Machine-learning estimates, not calculations

* baddeleyite-type hafnium oxide, defect pair of antisite O on the Hf sublattice and the Na interstitial (O(Hf)–Naᵢ): surrogate HSE06 binding energy (positive if they attract) (between neutral defects) 3.79 eV
* bixbyite indium oxide, defect pair of the F interstitial and an O interstitial (Fᵢ–Oᵢ): ML-predicted HSE06 binding energy (positive if they attract) (F_i(-1) + O_i(0) → F_i–O_i(-1)) 0.24 eV